Machine-learning estimates, not calculations

baddeleyite (zirconium oxide), complex formed by a substitutional P impurity at the O site and a substitutional N impurity at the O site (PO–NO); ML-HSE06 hybrid DFT; association energy (positive = bound) for neutral pair from neutral constituents: 2.46 eV
4H-silicon carbide (P6_3mc), complex formed by a F interstitial defect and a substitutional Mg impurity at the Si site (F_i–Mg_Si); surrogate HSE06 hybrid DFT; association energy (positive = bound) for Mg_Si^{×} + F_i^{•} -> (Mg_Si-F_i)^{•}: 1.86 eV
wurtzite aluminum nitride (P6_3mc), complex formed by a substitutional Nb impurity at the Al site and a substitutional Mn impurity at the Al site (NbAl–MnAl); ML-predicted HSE06 hybrid DFT; association energy (positive = bound) for Mn_Al′ + Nb_Al′ -> (Mn_Al-Nb_Al)′′: 0.23 eV
monoclinic HfO2 (P21/c), Hf on O's site next to interstitial O; ML-estimated HSE06 hybrid DFT; association energy (positive = bound) for Hf_O^{••••} + O_i^{×} -> (Hf_O-O_i)^{••••}: 4.28 eV
monoclinic gallia, complex formed by a substitutional Re impurity at the Ga site and a substitutional Hf impurity at the Ga site (ReGa–HfGa); estimated HSE06 hybrid DFT; association energy (positive = bound) for Hf_Ga^{•} + Re_Ga^{•••} -> (Hf_Ga-Re_Ga)^{••••}: -1.07 eV
diamond cubic silicon (Fd-3m), complex formed by a Na interstitial defect and substitutional S (Na_i–S_Si); estimated HSE06 hybrid DFT (remark: shallow levels aren't counted); (+2/+1) defect level above the top of the valence band: 0.09 eV
HZO (Pc), complex formed by a substitutional S impurity at the O site and a substitutional Be impurity at the Zr site (SO–BeZr), ordered alloy phase; surrogate HSE06 hybrid DFT (remark: shallow levels aren't counted); (0/-2) defect level above the top of the valence band: 2.77 eV
α-Al2O3 (R-3c), Fe on Al's site next to S on O's site; ML-predicted HSE06 hybrid DFT (remark: shallow levels aren't counted); (+2/+1) defect level above the top of the valence band: 1.52 eV
wurtzite GaN (P63mc), P on Ga's site next to interstitial H; ML-HSE06 hybrid DFT (remark: shallow levels aren't counted); (+3/+1) defect level below the bottom of the conduction band: 1.63 eV
diamond (carbon), complex formed by substitutional Cl and substitutional Al (ClC–AlC); surrogate HSE06 hybrid DFT; association energy (positive = bound) for Al_C′ + Cl_C^{•} -> (Al_C-Cl_C)^{×}: 2.42 eV
h-boron nitride (P6_3/mmc), complex formed by a substitutional As impurity at the N site and a substitutional Ag impurity at the B site (AsN–AgB); ML-estimated HSE06 hybrid DFT (remark: shallow levels aren't counted); (+3/+2) defect level above the top of the valence band: 0.48 eV
cubic scandium(III) oxide (Ia-3), complex formed by a substitutional Se impurity at the O site and a substitutional Ca impurity at the Sc site (SeO–CaSc); ML-predicted HSE06 hybrid DFT (remark: shallow levels aren't counted); (+4/+3) defect level above the top of the valence band: 0.15 eV